Output of a DFT surrogate for possibly hypothetical materials

compound & symmetry & theory & remark & result \\
\hline
BeSe & R3m & ML-r2SCAN+rVV10 & without LO-TO splitting & highest optical phonon frequency at Γ 586 cm-1 \\
a-In₀.₁₁Ge₀.₂₂Te₀.₀₅S₀.₆₂ & - & ML-r2SCAN+rVV10 & a learned potential made the glass & per-atom formation energy -0.32 eV per atom \\
fcc Rh(100) on orthorhombic LaAsTe(101) & - & ML-r2SCAN+rVV10 with HSE06 band edges & this method failed a lab check & electron Schottky barrier 0.24 eV \\
Ag3 Ca3 Co1 F18 Rh2 & R3 & ML-r2SCAN+U & - & hole effective mass m_h* 19.5 m_0 \\